{"formula": "Ca2CoAl2Ti3O13H", "sg": "P2_1/m", "xc": "ML-r2SCAN+U", "estimated band-gap energy [eV]": 2.64}
{"formula": "CrSbO3", "sg": "P-1", "xc": "ML-r²SCAN", "ΔE_f [eV/atom]": -1.87}
{"formula": "Tm2Si3Sb", "sg": "Cmmm", "xc": "ML-r²SCAN", "remark": "4f levels left out", "estimated band-gap energy [eV]": 0.00}
{"formula": "InHf4N3", "sg": "P63/mmc", "xc": "ML-r²SCAN", "shear modulus μ [GPa]": 126}
{"formula": "(HfO2)0.807(Y2O3)0.105(SiO2)0.088 glass", "xc": "ML-r2SCAN+rVV10", "remark": "a learned potential made the glass", "energy of formation ΔE_f [eV/atom]": -3.71}
{"formula": "Li3CoN2", "sg": "Ibam", "xc": "ML-r²SCAN", "remark": "without LO-TO splitting", "highest-frequency Γ mode without LO–TO splitting [cm^-1]": 702}
{"formula": "Hg0.5Zn0.5Te–CdTe heterointerface, (001) orientation, at the in-plane lattice constant of GaSb", "xc": "ML-HSE06 + SOC", "remark": "this method failed a lab check", "band offset CBM(CdTe) − CBM(Hg0.5Zn0.5Te) [eV]": 0.35}
{"formula": "Ni(001) on SrF2(110) (fluorite structure)", "xc": "ML-r2SCAN+rVV10 with HSE06 band edges", "n-type SBH [eV]": 3.69}
{"formula": "Pd7Ni5Ca", "sg": "Imm2", "xc": "ML-r²SCAN", "plasma energy ħω_p [eV]": 3.75}
{"formula": "Cu3Ca2Ge", "sg": "Cm", "xc": "ML-r²SCAN", "shear modulus μ [GPa]": 31.8}
{"formula": "PrSiIn", "sg": "P-62m", "case": "(11-21) surface", "xc": "ML-RPBE", "E_ad of O using RPBE [eV]": -1.55}
{"formula": "PaRuLaO6", "sg": "P-31c", "case": "(10-12) facet, from the bulk band edges", "xc": "ML-r²SCAN", "ionisation energy [eV]": 4.68}
{"formula": "β-Al0.75Ga1.25O3–β-Al1.5Ga0.5O3 heterointerface, (001) orientation, at the in-plane lattice constant of β-Ga2O3", "xc": "an ML model of a dielectric-dependent hybrid + SOC", "remark": "this method failed a lab check", "band offset VBM(β-Al0.75Ga1.25O3) − VBM(β-Al1.5Ga0.5O3) [eV]": 0.23}
{"formula": "AgLaBaTe2Se", "sg": "Cmcm", "case": "at 300 kelvin", "xc": "ML-r2SCAN+rVV10", "lattice contribution to thermal conductivity in the isotopically pure limit [W/m-K]": 1.68}
{"formula": "Cd3HgTe4", "sg": "I-42m", "case": "Pr_Cd defect", "xc": "ML-DD-RSH-CAM", "remark": "further charges may be stable; 4f levels left out", "(0/+) thermodynamic transition level above the valence band edge [eV]": 1.44}
{"formula": "LaCu2/6H-SiC(000-1) interface", "xc": "ML-r2SCAN with HSE06 band edges", "remark": "this method failed a lab check", "n-type SBH [eV]": 1.99}
{"formula": "HgSe (mercury(II) selenide)", "sg": "Fm-3m", "case": "(211) facet", "xc": "ML-r2SCAN+rVV10", "vacuum work function [eV]": 5.26}
{"formula": "Cs11Sb3O13", "sg": "Pm", "case": "migration of the cesium vacancy, ion charge: 1, path: the easiest", "xc": "ML-r2SCAN on a learned potential's paths", "migration barrier [eV]": 0.49}
{"formula": "C24H38Cu4Br6N4O4", "sg": "P-1", "xc": "ML-r2SCAN+rVV10", "ΔE_f [eV/atom]": -0.23}
{"formula": "AlBe2LiS4", "sg": "Pna2_1", "xc": "ML-HSE06", "ion-clamped dielectric constant": 4.41}
{"formula": "La3SbO3", "sg": "Fmmm", "xc": "ML-r²SCAN", "estimated band-gap energy [eV]": 0.88}
{"formula": "Be2ZnCd3S6", "sg": "I-42d", "case": "Na_Cd defect", "xc": "an ML model of the study of a defect (r2SCAN+rVV10, against HSE06's band edges, with one trapped carrier's self-interaction removed)", "remark": "further charges may be stable", "formation energy of the defect with the Fermi level at mid-gap, under growth conditions that favour it [eV]": 0.20}
{"formula": "Al2GaCo", "sg": "Cmcm", "case": "(010) facet", "xc": "ML-r²SCAN", "vacuum work function [eV]": 4.50}
{"formula": "Sr3NiO5", "sg": "P4/mmm", "xc": "ML-r²SCAN", "ΔE_f [eV/atom]": -2.32}